ScAl3C3 (0001)/RuAl2 (001)
functional: ML-r²SCAN+rVV10
remark: this method failed a lab check
work of separation: 2.2 J/m²

hexagonal Al (P6_3/mmc), isolated Mo solute atom
functional: ML-r²SCAN
heat of solution from its element: -0.7 eV

hexagonal LaHf2 (P6/mmm), (10-12) face
functional: ML-r²SCAN
surface energy: 1.3 J/m²

NaGa3P2Se2 (P-4m2)
functional: ML-HSE06 with spin-orbit coupling where it matters, averaged at 300 K, over all directions
mean hole mass in HSE06: 0.7 mₑ

amorphous Co71Ge29 oxide
functional: ML-r²SCAN with HSE06's shift
remark: a learned potential made the glass; this method failed a lab check
estimated Tauc gap: 3.9 eV

cubic CuI (F-43m), H interstitial
functional: an ML model of the study of a defect (r²SCAN, against HSE06's band edges)
remark: further charges may be stable
defect's formation energy in mid-gap, under the growth that favours it: 1.5 eV

glassy Te0.55Ge0.39Sb0.06
functional: ML-r²SCAN+D3
remark: a learned potential made the glass
estimated gap without tail states: 0.9 eV

P-3m1 La2O2Se(0001) on F-43m CdTe(100)
functional: ML-r²SCAN+rVV10
remark: this method failed a lab check
work of separation: 0.5 J/m²